# Surrogate-model predictions for possibly hypothetical materials (not simulated directly)

With ML-DFT-HSE06, we obtain for the K self-interstitial in KTmTe₂ in R3̄m (remark: further charges may be stable; 4f levels left out) an ε(+1/0) − Ev of 1.97 eV.
Calculations on F incorporated on the O sublattice in Ba₆LuAl(BO₃)₆ in R3̄ with ML-DFT-HSE06 (remark: further charges may be stable) yield an ε(+1/0) − Ev of 5.04 eV.
With ML-DD-RSH-CAM, we obtain for La on Ca's site in Ca3MgNb2O9 in P-3m1 (remark: further charges may be stable) an ε(+1/0) − Ev of 4.99 eV.
With ML-r²SCAN with HSE06 band edges, we obtain for C incorporated on the O sublattice in ZnSnO₃ (zinc metastannate) in R3̄ (remark: further charges may be stable) an ε(+1/0) − Ev of 2.75 eV.
Calculations on C incorporated on the N sublattice in BeWN₂ in Pnnm with ML-r²SCAN with HSE06 band edges (remark: further charges may be stable) yield an ε(+1/0) − Ev of 0.01 eV.
With ML-r²SCAN with HSE06 band edges, we obtain for Te on As's site in GaAs in P63mc (remark: further charges may be stable) an ε(+1/0) − Ev of 1.35 eV.
Calculations on interstitial Sr in Sr2SbN3 in C2/c with ML-DFT-HSE06 (remark: further charges may be stable) yield an ε(+1/0) − Ev of 2.25 eV.
With ML-r²SCAN+rVV10 with HSE06 band edges, we obtain for Ba incorporated on the Cd sublattice in CdIn₄As₄S in R3m (remark: further charges may be stable) an ε(+1/0) − Ev of 0.01 eV.
Calculations on an interstitial H atom in CoS (cobalt(II) sulfide) in P4₂/m with ML-DFT-HSE06 (remark: further charges may be stable) yield an ε(+1/0) − Ev of 1.06 eV.
With ML-r²SCAN with HSE06 band edges, we obtain for La incorporated on the Rh sublattice in SmRhO₃ in Pnma (remark: further charges may be stable; 4f levels left out) an ε(+1/0) − Ev of 0.24 eV.
With ML-DD-RSH-CAM, we obtain for Nb incorporated on the Ti sublattice in Zn₂TiO₄ (zinc orthotitanate) in P4₃22 (remark: further charges may be stable) an ε(+1/0) − Ev of 4.38 eV.
Calculations on N incorporated on the O sublattice in TiSnO₄ in I4₁md with ML-r²SCAN with HSE06 band edges (remark: further charges may be stable) yield an ε(+1/0) − Ev of 0.54 eV.